Estimates for ideal, clean interfaces

HfMo2 (110)/cubic GaN (110)
functional: ML-r²SCAN+rVV10
remark: this method failed a lab check: work of separation
interface separation energy: 3.8 J m⁻²

P-3m1 BaMg2Sb2(0001) on Pnma SrCaSi(001)
functional: ML-r²SCAN+rVV10
interface separation energy: 1.3 J m⁻²

CoPt (001)/Sr2Nb5O9 (001)
functional: ML-r²SCAN+rVV10
interface separation energy: 1.9 J m⁻²

LaRu2 (100)/CoB (210)
functional: ML-r²SCAN+rVV10
interface separation energy: 3.6 J m⁻²

Nb5B6 (010)/TaAs (101)
functional: ML-r²SCAN+rVV10
interface separation energy: 3.9 J m⁻²

NaH (100)/MgS (100)
functional: ML-r²SCAN+rVV10
interface separation energy: 0.4 J m⁻²

Ce (111)/TaN-terminated Ta2N (11−21) stack
functional: ML-r²SCAN+rVV10
remark: this method has passed no lab check, and failed one on pairs that react
work of interfacial separation per unit area: 3.1 J m⁻²

TiSi (210)/SiO2 (001) (I-42d)
functional: ML-r²SCAN+rVV10
remark: this method failed a lab check: work of separation
interface separation energy: 2 J m⁻²

WB2 (0001)/LaCu2 (10-11)
functional: ML-r²SCAN+rVV10
interface separation energy: 3.2 J m⁻²

P-3m1 PdTe2(0001) on P21/m Ir4Si5(100)
functional: ML-r²SCAN+rVV10
interface separation energy: 1.3 J m⁻²

NiSb2 (010)/RbNdSe2 (10-14)
functional: ML-r²SCAN+rVV10
remark: this method failed a lab check: work of separation
interface separation energy: 0.4 J m⁻²

MoN (11-20)/BaCu2O2 (100)
functional: ML-r²SCAN+rVV10
remark: this method failed a lab check: work of separation
interface separation energy: 1.6 J m⁻²

Zn (0001)/AlPO4 (10−12) stack
functional: ML-r²SCAN+rVV10
remark: this method failed a lab check: a work of adhesion's change between two substrates
work of interfacial separation per unit area: 0.3 J m⁻²

Rb2PtS2 (001)/As2Te3 (201)
functional: ML-r²SCAN+rVV10
interface separation energy: 0.4 J m⁻²

Ag (110)/CuCrO2 (1-102)
functional: ML-r²SCAN+rVV10
remark: this method failed a lab check: work of separation
interface separation energy: 1.2 J m⁻²

NdAlO3 (01-12)/MoO3 (100)
functional: ML-r²SCAN+rVV10
interface separation energy: 1.2 J m⁻²

CaZrO3 (001)/BiInO3 (010)
functional: ML-r²SCAN+rVV10
interface separation energy: 2.7 J m⁻²

Cmcm CaSO4(001) on P42/mnm NiF2(100)
functional: ML-r²SCAN+rVV10
interface separation energy: 0.6 J m⁻²

SrMg (100)/CuTe (001)
functional: ML-r²SCAN+rVV10
interface separation energy: 1.6 J m⁻²

Pr2O2Te (101)/AlF3 (01-12)
functional: ML-r²SCAN+rVV10
interface separation energy: 0.4 J m⁻²

Fm-3m InTe(100) on I4/mmm SnF4(001)
functional: ML-r²SCAN+rVV10
remark: this method failed a lab check: work of separation
interface separation energy: 0.3 J m⁻²

Cmcm ScGe(010) on P42/n Zr3Si(100)
functional: ML-r²SCAN+rVV10
interface separation energy: 2.7 J m⁻²

BaS (100)/Sr4As2O (101)
functional: ML-r²SCAN+rVV10
interface separation energy: 0.7 J m⁻²

SrNbO3 (100)/Rh (110)
functional: ML-r²SCAN+rVV10
interface separation energy: 3.1 J m⁻²

Pm-3m NdHg(100) on Pnma SrTa2O6(100)
functional: ML-r²SCAN+rVV10
remark: this method failed a lab check: work of separation
interface separation energy: 1.7 J m⁻²

Pd3B (001)/MnPd (001)
functional: ML-r²SCAN+rVV10
interface separation energy: 3.4 J m⁻²

I4/mcm Fe2B(001) on Pnma Ru2Si(010)
functional: ML-r²SCAN+rVV10
interface separation energy: 4.7 J m⁻²

Nb3B4 (001)/ZrPtGe (001)
functional: ML-r²SCAN+rVV10
interface separation energy: 4 J m⁻²

Fm-3m YH2(111) on F-43m SiC(100)
functional: ML-r²SCAN+rVV10
remark: this method failed a lab check: work of separation
interface separation energy: 3.9 J m⁻²

Na (110)/Nb2O5 (111) stack
functional: ML-r²SCAN+rVV10
remark: this method failed a lab check: a work of adhesion's change between two substrates
work of interfacial separation per unit area: 1.3 J m⁻²

YCu5 (11-21)/LaSn3 (110)
functional: ML-r²SCAN+rVV10
interface separation energy: 2.2 J m⁻²

Ag5SbS4 (110)/Li3P (10-10)
functional: ML-r²SCAN+rVV10
interface separation energy: 0.6 J m⁻²